Q: What does ML-DFT-r2SCAN give for ZnTi4Hf in C2/m, #12?
A: The maximum plasma frequency is 2.8 eV.

Q: What does ML-DFT-r2SCAN give for SnPtAu2 in P3m1, #156?
A: The maximum plasma frequency is 7.1 eV.

Q: What does ML-DFT-r2SCAN give for YPd4Sn4 in I4/m?
A: The maximum plasma frequency is 3.8 eV.

Q: What does ML-DFT-r2SCAN give for Ga4Ag4La3 in Immm, #71?
A: The maximum plasma frequency is 4.1 eV.